Properties predicted by machine learning for materials that may not exist (not simulated directly)

## monoclinic In2GdAl3Ge3O12 (space group Cc), temperature: 300
ML-DFT (r2SCAN) results
isotope-pure κ_ph at T = 300 K, averaged over directions (BTE, r2SCAN): 2.5 W m-1 K-1

## Ba10MgZn3PtAu9 (space group P-3m1), (0001) surface
ML-DFT (r2SCAN) results
work function: 2.3 eV

## tetragonal Sc3TaGa2Ir2Au (space group P4/mmm)
ML-DFT (r2SCAN) results
unscreened plasma frequency ω_p from the r²SCAN functional: 3.6 eV

## monoclinic C13H11N3O3S(121) surface (space group C2)
ML-DFT (r2SCAN) results
ionization potential (IP): 5.6 eV

## orthorhombic Co2Ni3As2(121) surface (space group Ibam)
ML-r2SCAN+rVV10 results
work function: 4.8 eV

## triclinic Cs2Ni4Bi2P2W3O22(001) surface (space group P-1), from the bulk band edges
ML-r2SCAN+U results
ionization potential (IP): 5.2 eV

## B solute in Al at 400 K
ML-DFT (r2SCAN) results
grain boundary segregation free energy: -0.9 eV

## tetragonal CaIrBe (space group P4/nmm)
ML-r2SCAN+rVV10 results
G: 32 GPa

## monoclinic Zn6In3Ag3Te4S8 (space group P2_1/c)
ML-r2SCAN+rVV10 results
formation energy per atom: -0.6 eV/atom

## monoclinic Ba3DyZr2O9 (space group P2_1/c)
ML-DFT (r2SCAN) results
remark: 4f levels left out
estimated VBM–CBM gap: 0.0 eV

## Y2CrPd3Ga4 (space group P-4m2)
ML-DFT (r2SCAN) results
formation energy per atom: -0.7 eV/atom

## Ba0.5Pb0.5HfO3–KTa0.5Nb0.5O3 heterointerface, (001) orientation, at the in-plane lattice constant of BaSn0.5Ti0.5O3
an ML model of a dielectric-dependent hybrid + SOC results
remark: this method failed a lab check
barrier height for electrons going from Ba0.5Pb0.5HfO3 to KTa0.5Nb0.5O3: -1.5 eV